Approximate values from a learned model for known or invented materials:

Ba3Nb2O8 (Cmc21) by ML-r²SCAN+U -> elastic constant (C12) 49 GPa
B4TeSeO12 (C2/c) by ML-r²SCAN+rVV10 -> elastic constant (C12) 27 GPa
Ag2AuAsTe4 (P2/m) by ML-r²SCAN+rVV10 -> elastic constant (C12) 42 GPa
Rb4SnSb2F14 (P-3) by ML-r²SCAN -> elastic constant (C12) 18 GPa
CaNi2Sn (P63/mmc) by ML-r²SCAN -> elastic constant (C12) 78 GPa
Y4Pt2Ga5 (P2/m) by ML-r²SCAN -> elastic constant (C12) 62 GPa
Sc2CaPt7B2 (R-3m) by ML-r²SCAN -> elastic constant (C12) 118 GPa
Sr3Ca2ZnPt3O12 (P3m1) by ML-r²SCAN -> elastic constant (C12) 90 GPa
VAlMo2O8 (P-3m1) by ML-r²SCAN+U -> elastic constant (C12) 126 GPa
La3Be20Zn10Ag6 (Fmmm) by ML-r²SCAN -> elastic constant (C12) 49 GPa
Sr2Ni3AgS4 (P-4m2) by ML-r²SCAN -> elastic constant (C12) 51 GPa
CaLaSe2 (P4/mmm) by ML-r²SCAN -> elastic constant (C12) 52 GPa
LiCaMg2Zn12 (R-3) by ML-r²SCAN -> elastic constant (C12) 44 GPa
YZnInTe3 (P21/m) by ML-r²SCAN+rVV10 -> elastic constant (C12) 16 GPa
Sr4Sc2Fe2OF6 (Cm) by ML-r²SCAN -> elastic constant (C12) 41 GPa
BaAg4Sn6 (P-6m2) by ML-r²SCAN -> elastic constant (C12) 53 GPa